Sc3Pd2RhMg3 [P-62m]; ML-DFT (r2SCAN); unscreened plasma energy of free electrons: 3.4 eV
tetragonal Sc2ZnZr [P4/mmm]; ML-DFT (r2SCAN); unscreened plasma energy of free electrons: 3.3 eV
YMgAgZn [F-43m]; ML-DFT (r2SCAN); unscreened plasma energy of free electrons: 5.1 eV
tetragonal Ir2Mg3Pd6Pt [P4/m]; ML-DFT (r2SCAN); unscreened plasma energy of free electrons: 3.9 eV
hexagonal CoGe2N3Sc3 [P-62m]; ML-DFT (r2SCAN); unscreened plasma energy of free electrons: 2.5 eV
tetragonal La4Mg2N2ZnZr [P4/mmm]; ML-DFT (r2SCAN); unscreened plasma energy of free electrons: 3.1 eV
CaIr6Al12 [R-3m]; ML-DFT (r2SCAN); unscreened plasma energy of free electrons: 3.3 eV
triclinic Ca15Co10Cu12Pt3Re2 [P1]; ML-DFT (r2SCAN); unscreened plasma energy of free electrons: 2.0 eV
Sr3ScTi2C9 [P-3m1]; ML-DFT (r2SCAN); unscreened plasma energy of free electrons: 2.9 eV
Sc5Ru4Pt [P4/mmm]; ML-DFT (r2SCAN); unscreened plasma energy of free electrons: 6.0 eV
TmCd4AgPt3 [I4/mcm]; ML-DFT (r2SCAN); unscreened plasma energy of free electrons: 4.5 eV
Ru3Sb7 [Im-3m]; ML-DFT (r2SCAN); unscreened plasma energy of free electrons: 1.9 eV
rhombohedral AgGa2RhSc4 [R-3m]; ML-DFT (r2SCAN); unscreened plasma energy of free electrons: 4.0 eV
Sc4AgNi [Cmmm]; ML-DFT (r2SCAN); unscreened plasma energy of free electrons: 3.2 eV
hexagonal CuGa6Sc5Zn3 [P6_3/mmc]; ML-DFT (r2SCAN); unscreened plasma energy of free electrons: 3.1 eV
rhombohedral Co7La2; ML-DFT (r2SCAN); unscreened plasma energy of free electrons: 2.4 eV
tetragonal CuGa2LaPt [P4/nmm]; ML-DFT (r2SCAN); unscreened plasma energy of free electrons: 4.5 eV
Mg2MoIn [P21/m]; ML-DFT (r2SCAN); unscreened plasma energy of free electrons: 3.0 eV
monoclinic AuSe6Ti2 [C2/m]; ML-r²SCAN+rVV10; unscreened plasma energy of free electrons: 2.3 eV
tetragonal Ce2PdSi7Sn2Zn4 [I-4m2]; ML-DFT (r2SCAN); unscreened plasma energy of free electrons: 2.7 eV
tetragonal Cu4IrY5 [P4/mmm]; ML-DFT (r2SCAN); unscreened plasma energy of free electrons: 4.6 eV
trigonal Cu9InTa2 [P3m1]; ML-DFT (r2SCAN); unscreened plasma energy of free electrons: 3.0 eV
tetragonal Ca3Cu2Mg [P4/mmm]; ML-DFT (r2SCAN); unscreened plasma energy of free electrons: 5.6 eV
orthorhombic AuGeY2 [Amm2]; ML-DFT (r2SCAN); unscreened plasma energy of free electrons: 2.9 eV
orthorhombic AuRhSiY [Cmcm]; ML-DFT (r2SCAN); unscreened plasma energy of free electrons: 4.1 eV
La4Am2Co3Ni3Pd4 [P1]; ML-DFT (r2SCAN); unscreened plasma energy of free electrons: 1.9 eV
Y7Mo2Pd2 [P-3m1]; ML-DFT (r2SCAN); unscreened plasma energy of free electrons: 2.3 eV
CeAuAl4Ge2 [R-3m]; ML-DFT (r2SCAN); unscreened plasma energy of free electrons: 3.1 eV
tetragonal Be3Pt [I4/mmm]; ML-DFT (r2SCAN); unscreened plasma energy of free electrons: 6.1 eV
CuIrGa2 [Pmc21]; ML-DFT (r2SCAN); unscreened plasma energy of free electrons: 4.0 eV
orthorhombic Al5Rh2Y [Immm]; ML-DFT (r2SCAN); unscreened plasma energy of free electrons: 5.0 eV
orthorhombic Ca2Co2GeN [Ibam]; ML-DFT (r2SCAN); unscreened plasma energy of free electrons: 2.3 eV